Surrogate-model predictions

At the estimated HSE06 level, the W_Ga–O_N complex in wurtzite gallium nitride (space group P63mc) (remark: shallow levels aren't counted) shows a (2+/+) thermodynamic transition level above the valence band edge of 2.1 eV.
According to ML-predicted HSE06, the Sr_Hf–Ba_Hf complex in monoclinic hafnium oxide (space group P21/c) (remark: shallow levels aren't counted) has a (2-/4-) thermodynamic transition level above the valence band edge of 2.27 eV.
At the ML-predicted HSE06 level, Ca on B's site next to F on As's site in cubic BAs (space group F-43m) (remark: shallow levels aren't counted) shows a (0/-) thermodynamic transition level above the valence band edge of 1.21 eV.
At the surrogate HSE06 level, the C_i–F_O complex in alpha-alumina (space group R-3c) (remark: shallow levels aren't counted) shows a (2+/+) thermodynamic transition level above the valence band edge of 3.38 eV.
At the estimated HSE06 level, the Cu_i–Sr_Zn complex in zinc telluride (space group F-43m) (remark: shallow levels aren't counted) shows a (+/-) thermodynamic transition level above the valence band edge of 1.95 eV.
According to surrogate HSE06, the Sc_Ti–C_O complex in rutile titanium dioxide (space group P42/mnm) (remark: shallow levels aren't counted) has a (5+/3+) thermodynamic transition level above the valence band edge of 2.18 eV.
At the ML-HSE06 level, the Ni_i–Cu_Ge complex in argutite (germanium dioxide) (remark: shallow levels aren't counted) shows a (0/-) thermodynamic transition level above the valence band edge of 1.63 eV.
At the ML-HSE06 level, the V_C–Cu_C complex in diamond (carbon) (remark: shallow levels aren't counted) shows a (2-/3-) thermodynamic transition level above the valence band edge of 4.25 eV.
At the estimated HSE06 level, Zn on Y's site next to interstitial C in cubic Y2O3 (space group Ia-3) (remark: shallow levels aren't counted) shows a (2-/3-) thermodynamic transition level above the valence band edge of 4.37 eV.
At the surrogate HSE06 level, the C_i–Mo_In complex in bixbyite indium oxide (remark: shallow levels aren't counted) shows a (5+/3+) thermodynamic transition level above the valence band edge of 0.98 eV.
At the ML-HSE06 level, the N_i–V_Si complex in sinoite (disilicon dinitride oxide) (remark: shallow levels aren't counted) shows a (4-/5-) thermodynamic transition level above the valence band edge of 5.9 eV.
At the ML-estimated HSE06 level, the Y_Sc–F_O complex in bixbyite scandium oxide (remark: shallow levels aren't counted) shows a (+/0) thermodynamic transition level above the valence band edge of 5.18 eV.
According to estimated HSE06, the Ni_i–Ga_Cu complex in cuprous oxide (space group Pn-3m) (remark: shallow levels aren't counted) has a (+/0) thermodynamic transition level above the valence band edge of 1.2 eV.
According to estimated HSE06, the Na_Zr–La_Zr complex in monoclinic zirconia (remark: shallow levels aren't counted) has a (0/-) thermodynamic transition level above the valence band edge of 0.71 eV.
According to ML-predicted HSE06, the Te_O–Ge_Hf complex in HZO (space group Pc) (an ordered alloy) (remark: shallow levels aren't counted) has a (8+/6+) thermodynamic transition level above the valence band edge of 0.38 eV.
At the ML-predicted HSE06 level, the K_i–Zr_Al complex in wurtzite aluminum nitride (space group P63mc) (remark: shallow levels aren't counted) shows a (2+/+) thermodynamic transition level above the valence band edge of 3.84 eV.
According to surrogate HSE06, the H_i–P_O complex in wurtzite zinc oxide (space group P63mc) (remark: shallow levels aren't counted) has a (4+/2+) thermodynamic transition level above the valence band edge of 0.05 eV.
At the ML-estimated HSE06 level, the Li_La–C_La complex in A-type lanthanum oxide (remark: shallow levels aren't counted) shows a (3+/2+) thermodynamic transition level above the valence band edge of 0.52 eV.
At the estimated HSE06 level, Ge on W's site next to interstitial Fe in 2H-WSe2 (space group P63/mmc) (remark: shallow levels aren't counted) shows a (0/-) thermodynamic transition level above the valence band edge of 1.24 eV.
According to ML-HSE06, the Ni_i–Pd_C complex in 4H-silicon carbide (remark: shallow levels aren't counted) has a (2+/+) thermodynamic transition level above the valence band edge of 0.69 eV.
According to ML-predicted HSE06, Ge on Ca's site next to interstitial N in CaF2 (space group Fm-3m) (remark: shallow levels aren't counted) has a (-/3-) thermodynamic transition level above the valence band edge of 8.32 eV.
At the surrogate HSE06 level, the Zn_Ga–Mo_Ga complex in beta-gallium oxide (space group C2/m) (remark: shallow levels aren't counted) shows a (0/-) thermodynamic transition level above the valence band edge of 3.6 eV.
At the ML-HSE06 level, the Li_i–Re_Ga complex in zinc-blende gallium antimonide (space group F-43m) (remark: shallow levels aren't counted) shows a (+/0) thermodynamic transition level above the valence band edge of 0.47 eV.
At the ML-estimated HSE06 level, the Sb_Si–Hf_Si complex in beta-silicon nitride (space group P63/m) (remark: shallow levels aren't counted) shows a (2-/3-) thermodynamic transition level above the valence band edge of 5.15 eV.
According to surrogate HSE06, the Cu_i–Sb_In complex in zinc-blende indium phosphide (space group F-43m) (remark: shallow levels aren't counted) has a (3+/2+) thermodynamic transition level above the valence band edge of 0.43 eV.
At the ML-HSE06 level, Re on In's site next to Y on In's site in InGaZnO4 (space group P2/m) (an ordered alloy) (remark: shallow levels aren't counted) shows a (2+/+) thermodynamic transition level above the valence band edge of 2.17 eV.
At the surrogate HSE06 level, the Na_i–Ge_Si complex in zircon-type ZrSiO4 (remark: shallow levels aren't counted) shows a (+/-) thermodynamic transition level above the valence band edge of 5.2 eV.
According to estimated HSE06, the V_Ga–Se_As complex in zinc-blende gallium arsenide (space group F-43m) (remark: shallow levels aren't counted) has a (-/2-) thermodynamic transition level above the valence band edge of 0.45 eV.